Machine-learning estimates, not calculations

crystal & method & remark & work of separation per unit area [J m⁻²] \\
\hline
pyrite-type PdAs$_2$(100) on a C15 NdMg$_2$(110) substrate & ML-predicted r²SCAN+rVV10 & - & 2.53 \\
face-centered cubic Ag(100) on a tetragonal TiAl$_3$(001) substrate & ML-predicted r²SCAN+rVV10 & - & 2.61 \\
Fm-3m BaSe(100) on P213 RuGe(100) & ML-predicted r²SCAN+rVV10 & - & 1.5 \\
P63/mmc AlTi4N3(0001) on I4/mmm In(110) & ML-predicted r²SCAN+rVV10 & - & 3.02 \\
orthorhombic Pd$_3$B(001) on a hexagonal Ta$_2$AlC(0001) substrate & ML-predicted r²SCAN+rVV10 & - & 4.51 \\
monoclinic TaTe$_2$(20$\bar{1}$) on a cubic LuNiSb(110) substrate & ML-predicted r²SCAN+rVV10 & this method failed a lab check: work of separation & 0.99 \\
tetragonal FePd(001) on a rock-salt KF(100) substrate & ML-predicted r²SCAN+rVV10 & this method failed a lab check: work of separation & 0.96 \\
cubic HfC(100) on an AlB2-type YSi$_2$(10$\bar{1}$1) substrate & ML-predicted r²SCAN+rVV10 & - & 1.59 \\
I-4 ZnAl2Te4(100) on P4/nmm LaOCl(001) & ML-predicted r²SCAN+rVV10 & - & 0.18 \\
hexagonal WC(10$\bar{1}$1) on a tetragonal Sr$_3$Ti$_2$O$_7$(001) substrate & ML-predicted r²SCAN+rVV10 & this method failed a lab check: work of separation & 2.23 \\
orthorhombic perovskite SrRuO$_3$(100) on a mullite-type Bi$_2$Al$_4$O$_9$(100) substrate & ML-predicted r²SCAN+rVV10 & this method failed a lab check: work of separation & 1.97 \\
CrB-type NiB(010) on a WC-type ZrTe(11$\bar{2}$0) substrate & ML-predicted r²SCAN+rVV10 & - & 1.82 \\
tetragonal Si$_3$Ge(110) [diamond structure (100)] on a tetragonal AlGaAs$_2$(001) [zincblende (100)] substrate & ML-predicted r²SCAN+rVV10 & - & 2.9 \\
cubic LaMg$_2$(100) on a tetragonal Ba$_2$CaWO$_6$(110) substrate & ML-predicted r²SCAN+rVV10 & this method failed a lab check: work of separation & 1.97 \\
I4/mmm NbGa3(001) on I4/mmm Sr3Ti2O7(001) & ML-predicted r²SCAN+rVV10 & this method failed a lab check: work of separation & 1.72 \\
hexagonal C(0001) on a hexagonal ZnO(0001)B substrate & ML-predicted r²SCAN+rVV10 & this method failed a lab check: work of separation & 0.5 \\